Estimated by a model fitted to DFT

Q: What does estimated hybrid DFT (HSE06) give for the Na_i-Ni_Hf complex in baddeleyite-type HfO2?
A: The pair binding energy ((Ni_Hf–Na_i) (q = 0) formed from Ni_Hf (q = -1) + Na_i (q = +1), positive = bound) is 0.95 eV.

Q: What does ML-estimated hybrid DFT (HSE06) give for the Te_N-Sc_Ga complex in hexagonal GaN (remark: shallow levels aren't counted)?
A: The double donor level (2+/+) above Ev is 0.31 eV.

Task: estimate the ML-estimated hybrid DFT (HSE06) result for the Cl_i-Zr_Al complex in α-Al2O3 (remark: shallow levels aren't counted).
Answer: donor level (+/0) below Ec 4.42 eV

Task: estimate the surrogate DFT (r2SCAN) result for interstitial magnesium diffusion in 3C-SiC (doubly positive).
Answer: migration barrier 2.37 eV

Task: estimate the estimated hybrid DFT (HSE06) result for a vacancy of O next to interstitial Be in beta-Ga2O3 (C2/m).
Answer: pair binding energy ((V_O–Be_i) (q = 0) formed from V_O (q = 0) + Be_i (q = 0), positive = bound) 0.51 eV